Estimated by a model fitted to DFT

β-Ga2O3 (C2/m), Nb on Ga's site next to interstitial Ga
functional: ML-HSE06
pairing energy (Nb_Ga²⁺ + Gaᵢ³⁺ -> (Nb_Ga–Gaᵢ)⁵⁺, positive means attraction): -1.58 eV

alpha-Al₂O₃ (R3̄c), pair made of a carbon-on-oxygen substitution and interstitial copper
functional: ML-HSE06
pairing energy (E_F = E_v + E_g/2, positive means attraction): 1.69 eV

InGaZnO₄ (P2/m), pair made of an aluminum-on-gallium substitution and an antimony-on-indium substitution, ordered mixed crystal
functional: ML-HSE06
pairing energy (Al_Ga⁰ + Sb_In²⁺ -> (Al_Ga–Sb_In)²⁺, positive means attraction): -0.01 eV

polar orthorhombic HfO₂ (Pca2₁), pair made of a sodium-on-hafnium substitution and an yttrium-on-hafnium substitution
functional: ML-predicted HSE06
pairing energy (Na_Hf⁺ + Y_Hf⁰ -> (Na_Hf–Y_Hf)⁺, positive means attraction): 0.66 eV

beta-SiC, pair made of carbon on the silicon site and a tellurium-on-carbon substitution
functional: ML-estimated HSE06
pairing energy (C_Si⁰ + Te_C²⁺ + 2 e⁻ -> (C_Si–Te_C)⁰, positive means attraction): 1.72 eV

wurtzite GaN (P63mc), interstitial Ga next to interstitial Ni
functional: surrogate HSE06
pairing energy (Gaᵢ³⁺ + Niᵢ⁺ -> (Gaᵢ–Niᵢ)⁴⁺, positive means attraction): -1.31 eV

AlN, pair made of a magnesium-on-aluminum substitution and interstitial iron
functional: ML-HSE06
pairing energy (neutral defects, positive means attraction): 3.68 eV

diamond cubic Si (Fd-3m), interstitial Co next to interstitial N
functional: ML-HSE06
pairing energy (Coᵢ⁺ + Nᵢ⁰ -> (Coᵢ–Nᵢ)⁺, positive means attraction): 0.89 eV